Formula  Symmetry  System  Functional  Remark  Result
FeMg₆Mn₅  Immm, #71  -  ML-DFT (r2SCAN)  -  formation energy 0.13 eV per atom
BO₂₈PTi₆V₈  P1, #1  -  ML-r2SCAN+U and HSE06  -  static dielectric constant 15.7
ordered In₀.₅Al₀.₅P  P4̄m2, #115  Mg_In, at the chemical potential limit most favorable to the defect  ML-r2SCAN with HSE06 band edges  further charges may be stable  formation energy with Fermi level in mid gap 0.27 eV
F4̄3m GaAs (111)B/P6₃mc CdBr₂ (0001) [4H polytype] heterostructure  -  -  ML-r2SCAN+rVV10 with HSE06 band edges  -  valence offset (film less substrate) 3.64 eV
Fm-3m NaCl(100) on P-31m InSiTe3(0001)  -  -  ML-r2SCAN+rVV10 with HSE06 band edges  -  valence offset (film less substrate) -2.19 eV
B₉Ta₁₀Ti  I4̄m2, #119  -  ML-DFT (r2SCAN)  -  resistivity at 300 K 18.4 μΩ cm
La3AlO  Pm-3m  -  ML-r2SCAN+rVV10, quasi-harmonic to first order  -  mean linear thermal expansion at 300 K by r2SCAN 9.5 10⁻⁶/K
melt-quenched amorphous In₇Te₅₃S₄₀ (at.%)  -  -  ML-r2SCAN with HSE06's shift  a learned potential made the glass; this method failed a lab check  estimated Tauc gap 0.64 eV
Ba₂F₃₀Ru₃Si₂Sr₃  P1̄, #2  -  ML-DFT (r2SCAN)  -  formation energy -3.23 eV per atom
LaSbSe₂Sr₄Te₂  R3m, #160  V_Se⁰, Se-rich regime  ML-r2SCAN+rVV10  -  formation energy 5.25 eV
amorphous Zn82Ta18 oxide  -  -  ML-r2SCAN+rVV10  a learned potential made the glass  formation energy -1.97 eV/atom
film of Fd3̄m Bi₂Ir₂O₇ (100) on I4/mmm K₂HgO₂ (001)  -  -  ML-r2SCAN+rVV10  this method failed a lab check  work of separation 0.78 J/m²
Cl₇In₂Mg₂Rb  I23, #197  -  ML-r2SCAN+rVV10  -  hole mass 2.37 m_e
Ba₃Cr₂Te₈  C2, #5  (201) facet  ML-DFT (r2SCAN)  -  work function 4.54 eV
HgKO₄P  Pnma, #62  -  ML-optB86b-vdW  -  estimated band gap 1.67 eV
Fr2RbAc2BiSe6  P63/mmc  -  ML-r2SCAN+rVV10  -  formation energy -1.66 eV per atom
CrMg₃Se₄  P4/mmm, #123  (112) facet  ML-DFT (r2SCAN)  -  work function 3.75 eV
Cu₅Sc₅Sr₂  P4/m, #83  (130) facet  ML-DFT (r2SCAN)  -  work function 3.01 eV
BeWN2  Pnnm  -  ML-DFT (r2SCAN)  -  bulk modulus 302 GPa
AlMg₂Ti₃  C2/m, #12  -  ML-DFT (r2SCAN)  -  estimated band gap 0.00 eV
ErAs/N-terminated diamond (111) metal-semiconductor junction  -  -  ML-DFT (r2SCAN)  -  interface energy 4.08 J/m²
InO₁₂Tl₃W₂  R3, #146  -  ML-DFT (r2SCAN)  -  formation energy -1.57 eV per atom
Ca₂InZn₅  Cmcm, #63  -  ML-DFT (PBEsol)  -  formation energy -0.29 eV per atom
FeO₆ReY  P312, #149  -  ML-hybrid DFT (HSE06)  -  electronic permittivity 5.51
B₄Cs  Immm, #71  -  ML-r2SCAN+rVV10, quasi-harmonic to first order  -  mean linear thermal expansion at 300 K by r2SCAN 12.4 10⁻⁶/K
BeBr₄CsLi  P2₁/m, #11  -  ML-r2SCAN+rVV10  -  hole mass 1.66 m_e
Cu₂Ge₂La  I4/mmm, #139  (111) facet  ML-DFT (r2SCAN)  -  surface energy 1.19 J/m²
melt-quenched amorphous Ge₂₀As₂₃Te₅₇ (at.%)  -  -  ML-r2SCAN+D3  a learned potential made the glass  estimated gap without tail states 1.00 eV
As₂Ba₂Se₅  P3̄m1, #164  -  ML-r2SCAN+rVV10  -  shear modulus 19.6 GPa
amorphous Al41Sr27As21Ti11 oxide  -  -  an ML model of a learned potential  -  density 3.64 g/cm³
ZrTaFe2  P4/mmm  -  ML-DFT (r2SCAN)  -  resistivity at 300 K 20.7 μΩ cm
Li3NbS4  P2/c  -  ML-DFT (r2SCAN)  without LO-TO splitting  highest zone-center phonon frequency 418 cm⁻¹